Machine-learning estimates, not calculations

orthorhombic Y3Ge5(011)/α-Ga(111) interface
functional: surrogate r²SCAN+rVV10
work per unit area to separate the interface into two free surfaces: 1.51 J m-2

cubic YH2(111)/cubic GaSb(110) interface
functional: surrogate r²SCAN+rVV10
remark: this method failed a lab check: work of separation
work per unit area to separate the interface into two free surfaces: 1.09 J m-2